## PdCoO2(0001) (R-3m)/TlErS2(0001) (R-3m)
ML-r²SCAN+rVV10 results
remark: this method failed a lab check
work of interfacial separation: 1.4 J/m2